{"compound": "Si₁₄H₁₅N₃", "space_group": "Cc", "method": "ML-r2SCAN+rVV10 shifted to the HSE06 gap", "birefringence at long wavelengths": 0.116}
{"compound": "CrRuF₆", "space_group": "R3̄", "method": "ML-r2SCAN+U shifted to the HSE06 gap", "birefringence at long wavelengths": 0.047}
{"compound": "Ag2HgSiSeTe3", "space_group": "Cm", "method": "ML-r2SCAN shifted to the HSE06 gap", "birefringence at long wavelengths": 0.193}
{"compound": "LiZn₂ScS₄", "space_group": "P3̄m1", "method": "ML-r2SCAN+rVV10 shifted to the HSE06 gap", "birefringence at long wavelengths": 0.075}